Machine-learning estimates, not calculations

cubic PdCu3(100) grown on cubic zirconia(111)
functional: surrogate r2SCAN+rVV10
remark: this method failed a lab check: work of separation
work of separation: 1.1 J/m²

trigonal calcium metaantimonate (10-11) grown on rhombohedral KErS2(0001)
functional: surrogate r2SCAN+rVV10
work of separation: 0.5 J/m²

hexagonal yttrium diboride (10-11) grown on D03 LaMg3(111)
functional: surrogate r2SCAN+rVV10
work of separation: 2.2 J/m²

face-centered cubic thorium(111) grown on orthorhombic V3B4(110)
functional: surrogate r2SCAN+rVV10
work of separation: 3.7 J/m²

L12 PaIr3(110) grown on tetragonal barium orthostannate (001)
functional: surrogate r2SCAN+rVV10
remark: this method failed a lab check: work of separation
work of separation: 1.3 J/m²

WC-type zirconium monotelluride (10-10) grown on orthorhombic platinum silicide (100)
functional: surrogate r2SCAN+rVV10
work of separation: 0.8 J/m²

B2 NdHg(111) grown on cubic lanthanum antimonide (100)
functional: surrogate r2SCAN+rVV10
work of separation: 1.3 J/m²

cubic lutetium monosulfide (100) grown on tetragonal barium triselenide (001)
functional: surrogate r2SCAN+rVV10
remark: this method failed a lab check: work of separation
work of separation: 1.9 J/m²